Machine-learning estimates, not calculations

[ML-DFT-HSE06] InP, pair made of N at an interstitial site and Sn incorporated on the In sublattice (N_i–Sn_In): pairing energy (positive if bound) for Fermi energy at the valence band edge = -0.22 eV
[ML-estimated DFT-r2SCAN] SeZn, migration of the Ta interstitial, q=+4: migration barrier = 1.5 eV
[ML-predicted DFT-HSE06] monoclinic HfO4Zr (Pc), pair made of Cu at an interstitial site and Sb incorporated on the Zr sublattice (Cu_i–Sb_Zr), an ordered alloy: pairing energy (positive if bound) for neutral defects = 1.94 eV
[ML-predicted DFT-HSE06] cubic O3Y2 (Ia-3), pair made of K at an interstitial site and W incorporated on the Y sublattice (K_i–W_Y): pairing energy (positive if bound) for W_Y^{×} + K_i^{•} -> (W_Y-K_i)^{•} = 0.37 eV
[ML-DFT-r2SCAN] zinc-blende SZn, migration of the W interstitial, q=0: migration barrier = 1.19 eV
[estimated DFT-HSE06] hexagonal La2O3, pair made of Fe at an interstitial site and N incorporated on the O sublattice (Fe_i–N_O): pairing energy (positive if bound) for neutral defects = 1.74 eV
[ML-DFT-HSE06] 2H-S2W (P63/mmc), pair made of Ti incorporated on the W sublattice and Nb incorporated on the W sublattice (TiW–NbW): pairing energy (positive if bound) for neutral defects = -0.07 eV
[estimated DFT-HSE06] alpha-Al2O3 (R-3c), pair made of Fe at an interstitial site and Cu at an interstitial site (Fe_i–Cu_i) (remark: shallow levels aren't counted): (5+/4+) transition level below the conduction band = 7.06 eV
[ML-predicted DFT-HSE06] β-N4Si3, pair made of Ti incorporated on the Si sublattice and La incorporated on the Si sublattice (TiSi–LaSi) (remark: shallow levels aren't counted): (0/1-) acceptor level above the valence band = 1.3 eV
[surrogate DFT-HSE06] diamond-cubic Ge (Fd-3m), S on Ge's site next to interstitial Cr: pairing energy (positive if bound) for S_Ge^{×} + Cr_i^{×} -> (S_Ge-Cr_i)^{×} = 1.39 eV
[estimated DFT-HSE06] monoclinic HfO2 (P21/c), P on Hf's site next to P on Hf's site (remark: shallow levels aren't counted): (2+/0) transition level above the valence band = 3.75 eV
[estimated DFT-HSE06] monoclinic GaInO4Zn (P2/m), pair made of a Ga-site vacancy and Si incorporated on the Zn sublattice (VGa–SiZn), an ordered alloy (remark: shallow levels aren't counted): (2+/0) transition level above the valence band = 1.04 eV